# Approximate values from a learned model for real and hypothetical materials (not first-principles results)

[ML-r2SCAN with HSE06 band edges] RbAg2VSe3S in C2, Va(Ag), under the most favorable growth conditions for the defect (remark: further charges may be stable): defect formation enthalpy with the Fermi energy at midgap = 0.03 eV
[ML-DFT (r2SCAN)] ErBi2O4Br in P4/mmm: effective mass of electrons = 0.269 mₑ
[ML-r2SCAN+rVV10] Eu5Se4Po in P21/m (remark: without LO-TO splitting): ω_max(Γ) = 165 cm⁻¹
[ML-hybrid DFT (HSE06)] C24H32Cl2N8O2Cu in P-1: predicted Eg = 3.41 eV
[ML-r2SCAN+rVV10] a-Pb0.92Y0.08O1.04 (remark: a learned potential made the glass): per-atom formation energy = -1.42 eV atom⁻¹
[ML-r2SCAN+rVV10] F-43m BeS(100) on Pnma CaSnO3(010) (remark: this method failed a lab check): ideal work of separation = 2.16 J m⁻²
[ML-r2SCAN+U] BaSr(SeO4)2 in R-3: effective mass of electrons = 0.55 mₑ
[an ML model of a dielectric-dependent hybrid+SOC] K0.5Ag0.5NbO3/CaZrO3 heterojunction on a (001) YLuO3 substrate (remark: this method failed a lab check): Ec(CaZrO3) - Ec(K0.5Ag0.5NbO3) = 2.70 eV